ML estimates for real and hypothetical materials:

With ML-r2SCAN + SOC, we obtain for C13H11Cl2As2Sb [P2_1/m, no. 11] a conduction-band spin-splitting constant α of 0.0000 eV Å.
Calculations on AlLa2Ba [Cmcm, no. 63] with ML-r2SCAN yield an optical absorption per unit volume of a small spherical particle in water between 700 and 1350 nm of 5.15 μm²/μm³.
With ML-r2SCAN, we obtain for Bi3GdCr2O12 [P21] a band gap Eg neglecting spin-orbit coupling (r2SCAN) of 2.25 eV.
With ML-r2SCAN, we obtain for Zn3CuSiAu5 [P3m1, no. 156] a ρ × λ (worst axis) of 15.9 ×10⁻¹⁶ Ω m².
Calculations on Ag5AuBr4 [C2/m] with ML-r2SCAN + SOC yield a spin splitting ΔCB of 0.0 meV.
Calculations on Co4PtNi [C2/c] with ML-r2SCAN yield a D(EF) of 0.84 per eV per atom.
With ML-r2SCAN, we obtain for PtCoNiNb [Immm, no. 71] a λ at the reflectance dip of 588 nm.
Calculations on Pt2Rh3B2 [C2/m, no. 12] with ML-r2SCAN yield a λ at the reflectance dip of 423 nm.
Calculations on Ba5Ti2Sb [I4/mcm] with ML-r2SCAN yield an RMS Fermi velocity of 1.98 ×10⁵ m/s.
Calculations on MnMg4Se5 [R3m, no. 160] (300 K) with ML-r2SCAN yield a median free path of the heat carriers of 108 nm.
Calculations on the CaTiSiO5(100) (P2_1/c)/Ca2SnO4(010) (Pbam) heterointerface with ML-r2SCAN+rVV10 with HSE06 band edges yield a conduction-band offset (CaTiSiO5 minus Ca2SnO4) of -0.44 eV.
Calculations on H12Ru2RhC13BrN3 [Cc, no. 9] with ML-r2SCAN+rVV10 shifted to the HSE06 gap yield a static refractive index n(0) of 2.12.